{"formula": "film of Ir(111) on YVO4(110) (zircon structure)", "xc": "ML-r²SCAN+rVV10 with HSE06 band edges", "electron injection barrier [eV]": 0.7}
{"formula": "F2FeN", "sg": "C2/m", "case": "(40-1) face, from the bulk band edges", "xc": "ML-HSE06", "E_vac − E_VBM [eV]": 6.6}
{"formula": "Ba2Bi3", "sg": "Immm", "case": "(001) face", "xc": "ML-r²SCAN+rVV10", "E_vac − EF [eV]": 2.0}
{"formula": "Ca3InSb3", "sg": "Pnma", "xc": "ML-r²SCAN", "mean κ_lat at 300 K with no phonon–isotope scattering (r2SCAN phonon BTE) [W/mK]": 1.1}
{"formula": "amorphous Sr26.8Hf14Bi1.7O57.4", "xc": "ML-r²SCAN+rVV10", "remark": "a learned potential made the glass", "ΔEf [eV/atom]": -3.3}
{"formula": "Se3SnTe", "sg": "P6_3mc", "case": "(20-21) face", "xc": "ML-r²SCAN+rVV10", "surface energy [J/m²]": 0.3}
{"formula": "Rb2Li3GaBi4Te2S8", "sg": "P-3m1", "xc": "ML-HSE06", "electronic dielectric constant": 7.8}
{"formula": "Mg4CdS5", "sg": "I-4m2", "case": "Li on Mg's site", "xc": "ML-DD-RSH-CAM", "remark": "further charges may be stable", "(0/-1) CTL above the VBM [eV]": 1.4}